Properties predicted by machine learning for possibly hypothetical materials (not calculations):

crystal, symmetry, method, least unscreened plasma energy over polarisations [eV]
BaPdRhSi₂, I-4m2, ML-r²SCAN, 3.12
BaLa2Pd4Al3, P-4m2, ML-r²SCAN, 2.26
Cu₂GeHf, P6₃/mmc, ML-r²SCAN, 2.45
CFePd₂Zn, P4/mmm, ML-r²SCAN, 2.13
C₂InSTi₄, P-6m2, ML-r²SCAN, 1.83
TiMnFeSi2, I-4m2, ML-r²SCAN, 2.82
CoNi₂RhTi₆, R3, ML-r²SCAN, 1.88
MoW₅, P-1, ML-r²SCAN, 7.34